These calculated values have been blurred a little, so none is exact.

In approximate HSE06 hybrid DFT, the (+/2+) defect level above the top of the valence band associated with a S dopant on an O site next to a S dopant on an O site (S_O–S_O) in α-quartz SiO2 is about 2.0 eV.
Result for Cl on O's site next to Sc on Zr's site in monoclinic ZrO2 (P21/c), approximate PBE0 level, (0/2+) defect level above the top of the valence band: 0.88 eV.
Evaluating the (−/+) defect level above the top of the valence band for the H interstitial next to an Al dopant on a Ga site (H_i–Al_Ga) in α-GaN with approximate r2SCAN meta-GGA gives about 2.10 eV.
Within the approximate r2SCAN meta-GGA approximation, the (0/+) defect level above the top of the valence band for the F interstitial next to an Al dopant on a Ga site (F_i–Al_Ga) in ZnGaInO4 (P2/m, No. 10, modeled as an ordered alloy) (remark: Al_Ga–F_i(+1) can rearrange into a lower defect; Al_Ga–F_i can rearrange into a lower defect) takes the value -0.27 eV.
Modelling C on B's site next to C on N's site in BN (F-43m) with approximate HSE06 hybrid DFT, one finds that the (0/+) defect level above the top of the valence band is about 0.37 eV.
This section concerns an O-site vacancy next to an Y dopant on a Zr site (V_O–Y_Zr) in zircon-type ZrSiO4, whose (−/+) defect level above the top of the valence band in approximate HSE06 hybrid DFT is 3.57 eV.
Method: approximate HSE06 hybrid DFT; property: (4−/2−) defect level above the top of the valence band; structure: a Mg dopant on a Si site next to a C dopant on a Si site (Mg_Si–C_Si) in β-Si3N4 (remark: some electrons of C_Si–Mg_Si(-4) may be the host's own; C_Si–Mg_Si(-4) may not be converged); value: about 5.14 eV.
For Ca on Zr's site next to Sc on Zr's site in monoclinic ZrO2 (P21/c) (remark: the host may rearrange around Ca_Zr–Sc_Zr(-1)), the (3−/−) defect level above the top of the valence band at the approximate HSE06 hybrid DFT level of theory is 1.54 eV.
Here the (2−/−) defect level above the top of the valence band for Ti on Si's site next to interstitial C in 4H-SiC (P63mc) is given by approximate HSE06 hybrid DFT as 1.94 eV.
For the (0/+) defect level above the top of the valence band of the H interstitial next to a N dopant on an O site (H_i–N_O) in rutile GeO2, approximate PBE0 yields about 0.68 eV.
The (2−/−) defect level above the top of the valence band that approximate r2SCAN meta-GGA assigns to the Li interstitial next to a lattice vacancy (Li_i–V_Ge) in diamond-cubic Ge (Fd-3m, No. 227) (remark: the atom fills the vacancy) is about 0.11 eV.
